Every entry in this file is a machine-learned estimate of what the listed functional would return, not a calculated or measured result. Some random noise has been added.

Applied to a single Ru interstitial at the junction of Ni2Si and Ge(001) (remark: an idealized interface), ML-r2SCAN meta-GGA gives the segregation energy (best interface site versus semiconductor bulk, negative values favour pile-up) as -2.6 eV.
In this work, the solute segregation energy (energy with the dopant at its preferred interface site less that with it in the semiconductor) for the F_i defect at the interface between Al and Ge(111) (remark: an idealized interface) at the ML-r2SCAN meta-GGA level is about -1.4 eV.
We report the ML-r2SCAN meta-GGA segregation energy per atom (most stable interface position minus a position inside the semiconductor) for a single Zr interstitial where WSi2 (MoSi2 type) meets Si(001) (remark: an idealized interface) as -3.0 eV.
Note on the Zr_i defect located at the Si(110)/NbH2 boundary (remark: an idealized interface): best-site segregation energy with ML-r2SCAN meta-GGA is -2.95 eV.
The table lists the ML-r2SCAN meta-GGA segregation energy per dopant atom for one Se atom in place of a host Si atom in the interfacial region of Hf2Ga3/Si(110) (remark: an idealized interface) as about -3.0 eV.
Checked the ML-r2SCAN meta-GGA dopant segregation energy (positive if the dopant prefers the semiconductor interior to every interface site) for Te at a site normally held by Si at the interface between ScPt and SiGe(001) (remark: an idealized interface) and got -2.5 eV.
With exchange and correlation described by ML-r2SCAN meta-GGA, the best-site segregation energy (interface minus semiconductor interior) for an interstitial Nb atom at the interface between Ga and SiGe(001) (remark: an idealized interface) is about -2.0 eV.
Note on an extra Au atom between lattice sites at the TaGe2/Si(110) interface (remark: an idealized interface): interface segregation energy (referenced to the dopant inside the semiconductor, negative if the best interface site attracts it) with ML-r2SCAN meta-GGA is about -3.3 eV.
Our ML-r2SCAN meta-GGA estimate of the segregation energy (dopant energy at the best interface site minus that inside the semiconductor) for Co at an interstitial site where Y (hcp) meets Si(110) (remark: an idealized interface) is about -1.9 eV.
With ML-r2SCAN meta-GGA, the interface segregation energy (lowest-energy interface site minus semiconductor bulk site) for an interface between Ni2P and Ge(001) containing an extra B atom between lattice sites (remark: an idealized interface) is -2.74 eV.
System: the Ga-on-Si substitution at the plane of contact between TaPt2 (relaxed from COD 1523693) and Si(001) (remark: an idealized interface); functional: ML-r2SCAN meta-GGA; segregation energy: about -0.9 eV.
We report the ML-r2SCAN meta-GGA bulk-to-interface segregation energy for substitutional S at the Ge(001) face beneath a layer of Mo2N (relaxed from COD 1541975) (remark: an idealized interface) as -2.3 eV.
When an extra Pt atom between lattice sites at an interface site in the Tl/Si(001) stack (remark: an idealized interface) is treated with ML-r2SCAN meta-GGA, the segregation energy per dopant atom is about -2.6 eV.
